Neural-network predictions for known or invented materials.

1. amorphous 69.8SiO2-16.3P2O5-14TiO2 (mol%): ML-DFT-r2SCAN (remark: a learned potential made the glass) static relative permittivity ε_r 5.0
2. BaRhB(10-17) (R-3m): ML-r2SCAN+rVV10 E_surf 0.8 J m-2
3. Ca9Zn7TeO19 (P21/c), temperature: 300: ML-DFT-r2SCAN Tr(κ_L)/3 of the isotopically pure material at 300 K (BTE, r2SCAN functional) 2.1 W/mK
4. SrNi2Ga2B (P4/mmm): ML-DFT-r2SCAN enthalpy of formation -0.4 eV per atom
5. Ba69Hf15Ni6Ag10 amorphous alloy: ML-DFT-r2SCAN (remark: a learned potential made the glass) E_form 0.0 eV per atom
6. La2Pd8In (P4/mmm): ML-DFT-r2SCAN ħω_p 3.6 eV
7. MoNi3/AlAs (110): ML-r2SCAN with HSE06 band edges (remark: this method failed a lab check) n-SBH 0.8 eV
8. Sn3Mo3O14 (Pbcm): ML-DFT-r2SCAN ε_∞ 4.1
9. Sc3Al2Pd3 (P4/mmm): ML-DFT-r2SCAN enthalpy of formation -0.8 eV per atom
10. Sb6Ge (P4/mmm): ML-DFT-r2SCAN estimated band-gap energy 0.0 eV
11. a-S19Si17Se50Te14: an ML model of a learned potential mass density (ρ) 3.5 g/cm^3
12. Cu4TeAs3SeS3 (Imm2): ML-DFT-r2SCAN B_0 68 GPa
13. Pd3PbH (Pm-3m), neutral missing H atom, H-rich: ML-DFT-r2SCAN E_form -0.2 eV
14. magnesium telluride (MgTe) (P63mc), Sb substitutional on Te, under the most favorable growth conditions for the defect: ML-r2SCAN with HSE06 band edges (remark: further charges may be stable) E_form (E_F at midgap) 0.8 eV
15. largely disordered Zr3Ni in contact with a-Al2O3: ML-DFT-r2SCAN (remark: a learned potential made the glass) ideal work of separation with unrelaxed surfaces 3.9 J m-2
16. Nb5SiSb2 (I4/mcm), (321) surface: ML-r2SCAN+rVV10 vacuum work function 4.1 eV